Estimated by a model fitted to DFT

film of Li$_2$Se (111) on RbSmS$_2$ (0001) by surrogate r2SCAN+rVV10 → work of separation W$_{sep}$ 0.27 J m⁻²
film of PtSn$_2$ (110) on GdScO$_3$ (001) by surrogate r2SCAN+rVV10 (remark: this method failed a lab check: work of separation) → work of separation W$_{sep}$ 0.91 J m⁻²
film of Pd$_3$Te$_2$ (010) on LiF (100) by surrogate r2SCAN+rVV10 (remark: this method failed a lab check: work of separation) → work of separation W$_{sep}$ 0.36 J m⁻²
Li (110) on top of Sc$_2$O$_3$ (110) by surrogate r2SCAN+rVV10 (remark: this method failed a lab check: a work of adhesion's change between two substrates) → work of separation W$_{sep}$ 1.22 J m⁻²
film of PtGe (011) on RbDyO$_2$ (0001) by surrogate r2SCAN+rVV10 (remark: this method failed a lab check: work of separation) → work of separation W$_{sep}$ 0.56 J m⁻²
film of WP$_2$ (010) on AlN (10$\bar{1}$0) by surrogate r2SCAN+rVV10 (remark: this method failed a lab check: work of separation) → work of separation W$_{sep}$ 1.88 J m⁻²
film of MoB$_2$ (01$\bar{1}$2) on K$_3$Sb (10$\bar{1}$0) by surrogate r2SCAN+rVV10 (remark: this method failed a lab check: work of separation) → work of separation W$_{sep}$ 1.27 J m⁻²
film of NbRh$_3$ (110) on TaB (010) by surrogate r2SCAN+rVV10 → work of separation W$_{sep}$ 5.77 J m⁻²
P63/mmc ZrNi3(0001) on P63/mmc Ta2AlC(0001) by surrogate r2SCAN+rVV10 → work of separation W$_{sep}$ 5.02 J m⁻²
film of LaMg$_3$ (111) on SrF$_2$ (111) by surrogate r2SCAN+rVV10 (remark: this method failed a lab check: work of separation) → work of separation W$_{sep}$ 0.54 J m⁻²
film of Hf$_5$Te$_4$ (110) on hexagonal La (0001) by surrogate r2SCAN+rVV10 → work of separation W$_{sep}$ 1.56 J m⁻²
film of cubic HfO$_2$ (111) on NaInSe$_2$ (01$\bar{1}$2) by surrogate r2SCAN+rVV10 → work of separation W$_{sep}$ 0.26 J m⁻²